interface of SrTiO3 with Na0.5Ag0.5TaO3 grown on LSAT(001) by an ML model of a dielectric-dependent hybrid + SOC (remark: this method failed a lab check) => valence band lineup (SrTiO3 measured from Na0.5Ag0.5TaO3) -0.37 eV
Ti3Pt5 on AlSb(001) by ML-r2SCAN => areal energy density of the interface 0.41 J/m²